Task: estimate the ML-r2SCAN result for AcHfTi2N4 (space group P1).
Answer: resistivity at 300 K 64 μΩ cm

Q: What does ML-r2SCAN with HSE06 band edges give for Ti3Rh5/InP(001) (remark: this method failed a lab check)?
A: The electron barrier is 0.38 eV.